A fitted model's guesses for materials that may not exist.

With ML-r2SCAN, we obtain for YAsO3 (Cmcm, no. 63) an average electron effective mass of 0.80 m₀.